Learned estimates of DFT results

Crystal & Symmetry & Method & Shear modulus μ [GPa] \\
\hline
TaRuRhPt & #47 & ML-r2SCAN meta-GGA & 176 \\